Predictions of a model fitted to DFT for real and hypothetical materials (not calculations).

P-3m1 Ag2BaS2 (0001)/I4/mmm CaO2 (001) interface
functional: ML-r²SCAN+rVV10 with HSE06 band edges
ΔEv (Ag2BaS2 relative to CaO2): 1.45 eV

Fm-3m KBr(110) on Pm-3m Ca3PN(110)
functional: ML-r²SCAN+rVV10 with HSE06 band edges
ΔEv (KBr relative to Ca3PN): -4.53 eV

R-3m CdCl2 (0001)/Pnma LaFeO3 (110) interface
functional: ML-r²SCAN+rVV10 with HSE06 band edges
ΔEv (CdCl2 relative to LaFeO3): -2.89 eV

Fm-3m ZrO2 (110)/C2/c YNbO4 (010) interface
functional: ML-r²SCAN+rVV10 with HSE06 band edges
ΔEv (ZrO2 relative to YNbO4): 1.14 eV

R-3m LiRhO2(10-14) on Pnma ScAlO3(110)
functional: ML-r²SCAN+rVV10 with HSE06 band edges
ΔEv (LiRhO2 relative to ScAlO3): 1.85 eV

Fm-3m Li3Sb (111)/P-4m2 AlGaAs2 (100) [zincblende (110)] interface
functional: ML-r²SCAN+rVV10 with HSE06 band edges
ΔEv (Li3Sb relative to AlGaAs2): 0.74 eV

Cmcm AgCuS (001)/R-3m CdCN2 (01-12) interface, fit 2
functional: ML-r²SCAN+rVV10 with HSE06 band edges
ΔEv (AgCuS relative to CdCN2): 1.00 eV

I-42d CuAlS2 (110)/Fm-3m KI (110) interface, fit 2
functional: ML-r²SCAN+rVV10 with HSE06 band edges
ΔEv (CuAlS2 relative to KI): 1.06 eV

Fd-3m MgIn2S4(100) on Fd-3m C(100)
functional: ML-r²SCAN+rVV10 with HSE06 band edges
ΔEv (MgIn2S4 relative to C): -0.67 eV

Pbam PbZrO3 (001)/Ia-3 La2O3 (110) interface
functional: ML-r²SCAN+rVV10 with HSE06 band edges
ΔEv (PbZrO3 relative to La2O3): 0.57 eV

P63mc ZnO (11-20)/I4/mmm Ba4As2O (001) interface
functional: ML-r²SCAN+rVV10 with HSE06 band edges
ΔEv (ZnO relative to Ba4As2O): -2.30 eV

F-43m BP(111)B on P31c Si3N4(10-10)
functional: ML-r²SCAN+rVV10 with HSE06 band edges
ΔEv (BP relative to Si3N4): 1.90 eV

Pnma PbBr2 (101)/Pmc21 AlInN2 (010) [wurtzite (10-10)] interface, fit 3
functional: ML-r²SCAN+rVV10 with HSE06 band edges
ΔEv (PbBr2 relative to AlInN2): -0.69 eV

Pmc21 ScAlN2 (010) [wurtzite (10-10)]/F-43m GaAs (110) interface
functional: ML-r²SCAN+rVV10 with HSE06 band edges
ΔEv (ScAlN2 relative to GaAs): -1.80 eV

Pnnm FeP2 (010)/P2/c ScTaO4 (010) interface
functional: ML-r²SCAN+rVV10 with HSE06 band edges
ΔEv (FeP2 relative to ScTaO4): 2.84 eV

P21 Te2O5(001) on I4/mmm Ba2ZrO4(110)
functional: ML-r²SCAN+rVV10 with HSE06 band edges
ΔEv (Te2O5 relative to Ba2ZrO4): -0.94 eV

Pbcn BiVO4 (010)/P63mc GaN (10-10) interface
functional: ML-r²SCAN+rVV10 with HSE06 band edges
ΔEv (BiVO4 relative to GaN): -1.24 eV

I-4 ZnGa2S4 (100)/Pnma Sr3SiO (010) interface
functional: ML-r²SCAN+rVV10 with HSE06 band edges
ΔEv (ZnGa2S4 relative to Sr3SiO): -2.40 eV

P4/nmm PrSF(001) on Imma SiB3(010)
functional: ML-r²SCAN+rVV10 with HSE06 band edges
remark: 4f levels left out
ΔEv (PrSF relative to SiB3): -1.09 eV

R-3c NdAlO3 (11-20)/P4/nmm BiOF (001) interface
functional: ML-r²SCAN+rVV10 with HSE06 band edges
remark: 4f levels left out
ΔEv (NdAlO3 relative to BiOF): 0.64 eV

Fm-3m Li2Te(111) on Pmmm KAuO2(010)
functional: ML-r²SCAN+rVV10 with HSE06 band edges
ΔEv (Li2Te relative to KAuO2): 1.09 eV

F-43m GaSb (100)/P42/mnm Bi2MgO6 (110) interface
functional: ML-r²SCAN+rVV10 with HSE06 band edges
ΔEv (GaSb relative to Bi2MgO6): 1.89 eV

Fm-3m CaF2(110) on R-3m Bi2Te3(0001), fit 2
functional: ML-r²SCAN+rVV10 with HSE06 band edges
ΔEv (CaF2 relative to Bi2Te3): -3.69 eV

Cmcm Sr2Ta2O7 (010)/P-4m2 Ga2AsP (112) [zincblende (110)] interface
functional: ML-r²SCAN+rVV10 with HSE06 band edges
ΔEv (Sr2Ta2O7 relative to Ga2AsP): -3.79 eV

C2/c ZrMo2O8 (001)/I41/amd SrCu2O2 (100) interface
functional: ML-r²SCAN+rVV10 with HSE06 band edges
ΔEv (ZrMo2O8 relative to SrCu2O2): -2.92 eV

I4/mmm BaO2 (001)/Fddd SrN6 (001) interface
functional: ML-r²SCAN+rVV10 with HSE06 band edges
ΔEv (BaO2 relative to SrN6): 1.59 eV

Pnnm RuP2(101) on Cmcm SnSe(010)
functional: ML-r²SCAN+rVV10 with HSE06 band edges
ΔEv (RuP2 relative to SnSe): -0.26 eV

I-42d CuAlTe2 (110)/Fd-3m Ge (110) interface, fit 2
functional: ML-r²SCAN+rVV10 with HSE06 band edges
ΔEv (CuAlTe2 relative to Ge): -0.83 eV

Pnma GeS (001)/F-43m CuBr (110) interface
functional: ML-r²SCAN+rVV10 with HSE06 band edges
ΔEv (GeS relative to CuBr): 0.03 eV

I4/mmm Ca4P2O(001) on Fm-3m HgO(100)
functional: ML-r²SCAN+rVV10 with HSE06 band edges
ΔEv (Ca4P2O relative to HgO): 0.67 eV

Pnnm FeP2(010) on Fd-3m Si(100)
functional: ML-r²SCAN+rVV10 with HSE06 band edges
ΔEv (FeP2 relative to Si): -0.87 eV

Immm Na2PtO2 (001)/Pnma CaSnO3 (100) interface, fit 2
functional: ML-r²SCAN+rVV10 with HSE06 band edges
ΔEv (Na2PtO2 relative to CaSnO3): 2.63 eV